Machine-learning estimates for materials that may not exist (not first-principles results)

Task: estimate the ML-r2SCAN result for FeVOs (Imm2).
Answer: magnetisation μ_0M 0.711 T

Task: estimate the ML-r2SCAN+rVV10 result for TaNiSi (Pnma, #62).
Answer: E-modulus 299 GPa

Task: estimate the ML-r2SCAN result for LaCoTeO6 (P-31c, #163).
Answer: vibrational zero-point energy 73.2 meV per atom

Q: What does ML-r2SCAN+U+rVV10 give for FeOF (Pmmn, #59)?
A: The phonon cutoff frequency is 734 1/cm.